These calculated values have been blurred a little, so none is exact

According to approximate HSE06, the complex formed by Ga-site Fe and a H interstitial in β-Ga2O3 [C2/m] has a trap level Et − Ev (2+/1+) of -0.13 eV.

At the approximate HSE06 level, the complex formed by Hf-site Ca and O-site F in monoclinic HfO2 [P2_1/c] (remark: at or just beyond a band edge in HSE06) shows a trap level Et − Ev (1-/2-) of 6.05 eV.

At the approximate HSE06 level, Al-site C in alpha-Al2O3 [R-3c] shows a trap level Et − Ev (0/1-) of 5 eV.

According to approximate HSE06, the complex formed by Hf-site Ga and Hf-site Ta in hafnium zirconium oxide HfZrO4 [Pc] (chemically ordered alloy) (remark: the host may rearrange around Ga_Hf–Ta_Hf(+2)) has a trap level Et − Ev (2+/1+) of 0.64 eV.